Surrogate-model predictions

Formula & Space group & Case & Method & Remark & Result \\
\hline
SiC & P6$_3$mc, #186 & In–vacancy pair moving on the C sublattice, 4H, -2 charge state & ML-estimated r2SCAN & - & migration barrier 4.67 eV \\
monoclinic ZrO$_2$ & - & Co in an interstitial position paired with an Al-for-Zr substitution (Co$_\text{i}$–Al$_\text{Zr}$) & surrogate HSE06 & - & binding energy (positive if they attract) (between neutral defects) 3.92 eV \\
HfO2 & Pca21 & Cd on Hf's site next to Lu on Hf's site & ML-estimated HSE06 & shallow levels aren't counted & transition level below conduction band (+1/0) 5.54 eV \\
Si & Fd-3m & Ti migration by the vacancy mechanism, diamond-cubic, on Si's site, paired with a vacancy of Si, charge -1 & ML-estimated HSE06 & - & migration barrier 1.93 eV \\